Surrogate-model predictions

* film of Im-3m Cr(110) on P63/mmc Mg(10-11): surrogate r²SCAN+rVV10 ideal work of separation (W_sep) 2.58 J m⁻²
* film of P213 RhSi(100) on P4/mmm TaRu(110): surrogate r²SCAN+rVV10 ideal work of separation (W_sep) 4.17 J m⁻²
* film of R-3m KErS2(10-14) on R-3 MgPdF6(01-12): surrogate r²SCAN+rVV10 ideal work of separation (W_sep) 0.91 J m⁻²
* film of Pm-3m CoGa(111) on P63/mmc Ta2GaC(0001): surrogate r²SCAN+rVV10 ideal work of separation (W_sep) 5.13 J m⁻²
* film of P4/mbm V3B2(100) on Fm-3m NaBr(110): surrogate r²SCAN+rVV10 (remark: this method failed a lab check: work of separation) ideal work of separation (W_sep) 1.2 J m⁻²
* film of I4/m Hf5Te4(100) on Fd-3m YPt2(110): surrogate r²SCAN+rVV10 ideal work of separation (W_sep) 1.48 J m⁻²
* film of R-3 CaSnO3(10-14) on Fm-3m K2Te(110): surrogate r²SCAN+rVV10 ideal work of separation (W_sep) 0.87 J m⁻²
* film of P63/mmc Tl(10-11) on P63/mmc WS2(0001): surrogate r²SCAN+rVV10 (remark: this method failed a lab check: work of separation) ideal work of separation (W_sep) 0.44 J m⁻²
* film of C2/m NbTe2(20-1) on P63/mmc Ho(0001): surrogate r²SCAN+rVV10 ideal work of separation (W_sep) 2.08 J m⁻²
* film of P63/mmc Hf2S(0001) on I41/amd YSi2(001): surrogate r²SCAN+rVV10 ideal work of separation (W_sep) 3.79 J m⁻²
* Pm-3m ScRh3(110) on F-43m CdTe(110): surrogate r²SCAN+rVV10 (remark: this method failed a lab check: work of separation) ideal work of separation (W_sep) 2.09 J m⁻²
* film of Pnnm CaCl2(110) on Pm-3m Sr3BiN(110): surrogate r²SCAN+rVV10 ideal work of separation (W_sep) 0.37 J m⁻²
* R-3m SmSI(0001) on I41/a BaWO4(001): surrogate r²SCAN+rVV10 ideal work of separation (W_sep) 0.25 J m⁻²
* film of F-43m BeTe(100) on Fm-3m CeO2(110): surrogate r²SCAN+rVV10 ideal work of separation (W_sep) 2 J m⁻²
* CuZn(110)–Ta-terminated Ta2AlC(0001) (211 MAX type) interface: surrogate r²SCAN+rVV10 (remark: this method has passed no lab check, and failed one on pairs that react) separation work 3.95 J m⁻²
* film of Pmc21 AlInN2(110) [wurtzite (10-10)] on P-3m1 SrMg2As2(10-11): surrogate r²SCAN+rVV10 ideal work of separation (W_sep) 1.25 J m⁻²